Formula	Symmetry	System	Method	Remark	Result
NiSb (nickel antimonide)	P6_3/mmc, hexagonal	(10-11)-oriented surface	an ML model of the study of adsorption in HSE06 (starting from r²SCAN's structures)	-	HSE06 adsorption energy of H -0.01 eV
ScHf2B6 (scandium hafnium boride)	P6/mmm, hexagonal	-	ML-r²SCAN	-	plasma frequency 5.32 eV
Nb-Ru-Al compound Nb4Ru5Al	P4/mmm, tetragonal	(103)-oriented surface	ML-RPBE	-	N adsorption energy (RPBE) -1.74 eV
Hg0.125Zn0.5Mg0.375S0.375Se0.625–MgS1−xTex (x = 0.125) heterointerface grown on GaAs(001)	-	-	ML-HSE06 with spin–orbit coupling	this method failed a lab check	VBO (Hg0.125Zn0.5Mg0.375S0.375Se0.625 relative to MgS0.875Te0.125) 0.20 eV
amorphous Sn29.4Al10.3O31.9N28.3	-	-	ML-r²SCAN with HSE06's shift	a learned potential made the glass; this method failed a lab check	estimated Tauc gap energy ET 2.13 eV
Mg (10-10) contact on Sr2TiO4 (110)	-	-	ML-r²SCAN+rVV10 with HSE06 band edges	this method failed a lab check	electron Schottky barrier -0.02 eV
Bi(0001) on Si-ended Mo3Si(110) (A15 structure)	-	-	ML-r²SCAN+rVV10	this method failed a lab check	interface separation energy 1.09 J m-2
NiAl (111)/PtF4 (110) stack	-	-	ML-r²SCAN+rVV10	this method failed a lab check	work of separation per unit area 4.25 J m-2
In0.375Ga0.625As0.75P0.25–In0.125Ga0.875As0.6875Sb0.3125 heterointerface grown on Al0.875Ga0.125As(001)	-	-	ML-HSE06 with spin–orbit coupling	this method failed a lab check	CBO (In0.125Ga0.875As0.6875Sb0.3125 relative to In0.375Ga0.625As0.75P0.25) 0.15 eV
Mg2Ir2B (magnesium iridium boride)	Immm, orthorhombic	-	ML-r²SCAN	-	G-modulus 57 GPa
Na2CuO2 (sodium copper oxide)	I4/mmm, tetragonal	O vacancy	ML-DD-RSH-CAM	further charges may be stable	(+/0) level relative to the valence band maximum 2.40 eV
ScSb (scandium antimonide)	Cmcm, orthorhombic	Sb interstitial migration, path: the easiest	ML-r²SCAN on a learned potential's paths	-	Em 0.38 eV
CdS (10-10) contacted by YIr2	-	-	ML-r²SCAN with HSE06 band edges	this method failed a lab check	electron Schottky barrier -0.04 eV
shimazakiite-4O (calcium pyroborate)	-	-	ML-r²SCAN+U and PBEsol+U	-	ε∞ 2.83
Ru3Os/a-ZrO2 gate stack	-	-	ML-r²SCAN	a learned potential made the glass; this method failed a lab check	Φm,eff 4.49 eV
AcCl2H	P2_1/m, monoclinic	-	ML-HSE06	-	ε∞ 3.47